Estimated by a model fitted to DFT

We ran ML-predicted HSE on Fe on Si's site next to Se on O's site in alpha-quartz SiO2 [P3221] (remark: shallow levels aren't counted) and found that its (2+/+) double donor level above the valence band is 0.85 eV.